Rough figures, taken from calculations and perturbed at random.

Note that the approximate r2SCAN+rVV10 with HSE06 band edges conduction band step from Mo0.25W0.75Te2 to PbO for a PbO/W0.75Mo0.25Te2 heterobilayer is about 1.69 eV.
In this work, the Eb (positive means attraction) for neutral defects for a defect pair of nitrogen substituting for oxygen and carbon substituting for aluminum in alpha-Al2O3 at the approximate HSE06 hybrid DFT level is about 4.52 eV.
Checked the approximate r2SCAN meta-GGA dopant energy at the interface relative to that in bulk GaN for substitutional Si on the Al or Ga site at the AlN/GaN(0001) heterointerface (0.71×10¹⁴ per cm²) and got about 0.29 eV.
Note that the approximate HSE06 hybrid DFT ΔEm for migration in the (0 0 1) plane for interstitial tin diffusion in hexagonal La2O3 (neutral) is 0.65 eV.
The table lists the approximate r2SCAN meta-GGA lowest total energy found for defects 4.41 Å apart minus that of the nearest pair in the 0 charge state for a defect pair of silicon substituting for gallium and nitrogen substituting for oxygen in monoclinic Ga2O3 as about 0.18 eV.
For a defect pair of gallium substituting for zirconium and gallium substituting for zirconium in m-ZrO2, approximate r2SCAN meta-GGA gives the Eb (positive means attraction) for Ga_Zr (q = 0) + Ga_Zr (q = 0) ⇌ (Ga_Zr-Ga_Zr) (q = 0) as about 1.58 eV.
For substitutional Sc on the Ga or In site at the In0.5Ga0.5As/InP(001) heterointerface (1.43×10¹⁴ per cm²), the approximate r2SCAN meta-GGA dopant energy at the interface relative to that in bulk InP is 0.01 eV.
Applied to monolayer arsenene on RuO2(110), approximate r2SCAN+rVV10 gives the Wad (unrelaxed) as 1.32 J m-2.
Applied to a defect pair of iron substituting for gallium and boron substituting for gallium in alpha-GaN, approximate HSE06 hybrid DFT gives the (0/-1) CTL above the VBM as about 2.42 eV.
Approximate r2SCAN meta-GGA puts the E_form(vacancy) for migration of the Mn_Ag–V_Ag pair in fcc Ag at about 0.6 eV.
Next is bismuth substituted for nitrogen at the interface of Al0.25Ga0.75N grown on GaN(0001) (0.95×10¹⁴ per cm²), where approximate r2SCAN meta-GGA puts the dopant energy at the interface relative to that in bulk Al0.25Ga0.75N at about -0.4 eV.
